## crystalline Rh₃RuN₄ gate on a-Al₂O₃
ML-r2SCAN meta-GGA results
remark: a learned potential made the glass; this method failed a lab check
effective work function (EWF): 4.48 eV

## La₃Ga gate on a-Al₂O₃
ML-r2SCAN meta-GGA results
remark: a learned potential made the glass; this method failed a lab check
effective work function (EWF): 3.37 eV

## crystalline CuTiC2 on amorphous ZrO2 with 7 O/nm² between them
ML-r2SCAN meta-GGA results
remark: a learned potential made the glass; this method failed a lab check
effective work function (EWF): 4.26 eV

## Ga3Al on amorphous SiO2
ML-r2SCAN meta-GGA results
remark: a learned potential made the glass; this method failed a lab check
effective work function (EWF): 4.11 eV

## Ti₃Ru gate on a-HfO₂, interfacial oxygen 2 nm⁻²
ML-r2SCAN meta-GGA results
remark: a learned potential made the glass; this method failed a lab check
effective work function (EWF): 3.64 eV

## crystalline CrTaN₂ gate on a-ZrO₂
ML-r2SCAN meta-GGA results
remark: a learned potential made the glass; this method failed a lab check
effective work function (EWF): 3.75 eV

## Ta₃Tc gate on a-HfO₂
ML-r2SCAN meta-GGA results
remark: a learned potential made the glass; this method failed a lab check
effective work function (EWF): 3.78 eV

## Hf gate on a-HfSiO₄, interfacial oxygen 4.5 nm⁻²
ML-r2SCAN meta-GGA results
remark: a learned potential made the glass; this method failed a lab check
effective work function (EWF): 3.88 eV

## ScTa gate on a-ZrO₂, interfacial oxygen 4.5 nm⁻²
ML-r2SCAN meta-GGA results
remark: a learned potential made the glass; this method failed a lab check
effective work function (EWF): 3.53 eV

## crystalline Ru3Tc on amorphous HfO2 with 4.5 O/nm² between them
ML-r2SCAN meta-GGA results
remark: a learned potential made the glass; this method failed a lab check
effective work function (EWF): 4.81 eV

## TaNi gate on a-Al₂O₃
ML-r2SCAN meta-GGA results
remark: a learned potential made the glass; this method failed a lab check
effective work function (EWF): 4.01 eV

## Nb₃Pb gate on a-ZrO₂
ML-r2SCAN meta-GGA results
remark: a learned potential made the glass; this method failed a lab check
effective work function (EWF): 4.09 eV

## Y gate on a-Al₂O₃, interfacial oxygen 7 nm⁻²
ML-r2SCAN meta-GGA results
remark: a learned potential made the glass; this method failed a lab check
effective work function (EWF): 3.18 eV

## crystalline Ir₃Tc gate on a-Al₂O₃
ML-r2SCAN meta-GGA results
remark: a learned potential made the glass; this method failed a lab check
effective work function (EWF): 5.16 eV

## largely disordered NiTa gate on a-Al₂O₃, interfacial oxygen 7 nm⁻²
ML-r2SCAN meta-GGA results
remark: a learned potential made the glass; this method failed a lab check
effective work function (EWF): 4.36 eV

## largely disordered Zr₃Lu gate on a-Al₂O₃
ML-r2SCAN meta-GGA results
remark: a learned potential made the glass; this method failed a lab check
effective work function (EWF): 3.48 eV